Estimates from a network trained on simulations

ML-r2SCAN with hybrid band edges run on Ga₂AsSb with an a-P₂O₅ overlayer (remark: a learned potential made the glass; this method failed a lab check) finished: conduction band offset (CBO, P₂O₅ minus Ga₂AsSb) = 4.1 eV